Neither calculated nor measured, every value below is a machine-learned model's estimate of what the named method would find. Some random noise has been added.

We consider the Ni(001)/Al2O3(11-20) (corundum type) stack with C at a coverage of 3/4 ML between the layers (remark: not checked against measurements), for which the surrogate r2SCAN relaxed separation work is 0.25 J/m^2.
We consider Ag(001) in contact with ZrO2(100) (polar orthorhombic hafnia type) across an interface containing 8.7 atoms of C per square nanometre (remark: this method failed a lab check: a work of adhesion's change between two substrates), for which the surrogate r2SCAN+rVV10 relaxed work of separation (impurity left on the energetically preferred surface) is 0.3 J/m^2.
Question: For VSi-ended A15-type V3Si(001) covered first with 9.2e14 atoms/cm² of N and then with In(101) (remark: this method has passed no lab check, and failed one on pairs that react), what is the relaxed work of separation in surrogate r2SCAN+rVV10? Answer: 1.35 J/m^2.
For the Ag(001)/rock salt-type TiN(001) interface with N at 2.5 atoms per nm² (remark: this method has passed no lab check, and failed one on pairs that react), the relaxed interfacial work of separation expected from surrogate r2SCAN+rVV10 is 1.4 J/m^2.
For the interfacial work of separation for NiAl(110) on orthorhombic perovskite-type LaScO3(100) with 10.9 P atoms per square nanometre trapped beneath the film (remark: this method failed a lab check: a work of adhesion's change between two substrates), the surrogate r2SCAN+rVV10 value is about 0.9 J/m^2.
This section concerns the Pd(001)/rock salt-type CaO(001) interface after the addition of 5.3e14 atoms/cm² of P (remark: not checked against measurements), whose separation energy per unit area (after relaxation, impurity kept on the side that minimizes the energy) in surrogate r2SCAN is 0.4 J/m^2.
The surrogate r2SCAN prediction for the interfacial work of separation of Cu(111) bonded to molybdite-type MoO3(100) with 3.5e14 Cl atoms per square centimetre in between (remark: not checked against measurements) is about 0.3 J/m^2.
Surrogate r2SCAN+rVV10 puts the interfacial work of separation (both surfaces relaxed, impurity retained by the one that binds it more strongly) for a film of Cu(111) on tugarinovite-type MoO2(-101) with O impurities at 9.9e14 cm⁻² at the interface (remark: this method has passed no lab check, and failed one on pairs that react) at about 2.42 J/m^2.
The entry for the TiN(001)/La-ended X1 oxyorthosilicate-type La2SiO5(010) stack with 1.3e15 atoms/cm² of C between the layers (remark: this method failed a lab check: a work of adhesion's change between two substrates) records the surrogate r2SCAN+rVV10 work of separation (relaxed separated slabs minus the joined interface, per unit area, with the impurity on its preferred side) as 0.6 J/m^2.
Entry for TiN(001) in contact with B-ended aluminium diboride-type MgB2(0001) across an interface containing B at an areal density of 3.1 nm^-2 (remark: this method has passed no lab check, and failed one on pairs that react): surrogate r2SCAN+rVV10 relaxed adhesion energy (work per area to split the interface, minimized over which surface keeps the impurity) = about 2.0 J/m^2.
